Q: What does ML-r2SCAN with HSE06 band edges give for the TiCr2/InGaAs2 (110) interface (remark: this method failed a lab check)?
A: The electron barrier is -0.15 eV.

Task: estimate the ML-r2SCAN with HSE06 band edges result for the YPt2/CdS (000-1) interface (remark: this method failed a lab check).
Answer: electron barrier 0.01 eV